Estimates, from a fitted model

The ML-estimated modulus of compression of Fm-3m CuH6Mn2 lies near 71 GPa.
The ML-estimated volume per atom of Ca₂KO₁₀Ta₃ lies near 13.33 Å³.
The ML-estimated α_L of FeOTi₂ lies near 11.4 10⁻⁶/K.
The ML-estimated band gap of Dy₄Ge₂O₇S₃ lies near 3.58 eV.
The ML-estimated direct gap of Bi₆O₁₆Te₃ lies near 0.31 electronvolts.
The ML-estimated band gap of InO₂Rb lies near 4.03 eV.
The ML-estimated melting temperature T_m of Ti₀.₇Rb₁.₃ lies near 780 K.
The ML-estimated band gap of Ba₂GeS₂Se₂ (P2₁/m) lies near 2.70 eV.
The ML-estimated volume per atom of Bi₃H₆C₃Te₃O₁₄ lies near 15.58 Å³.
The ML-estimated electron affinity of Br₃H₅HgN₂S lies near 3.79 eV.
The ML-estimated volume per atom of Ag₂As₃HNi₃O₁₂ lies near 11.89 Å³.
The ML-estimated band gap of Cs₂HfBr₀.₁Cl₅.₉ (Fm3̄m) lies near 5.43 eV.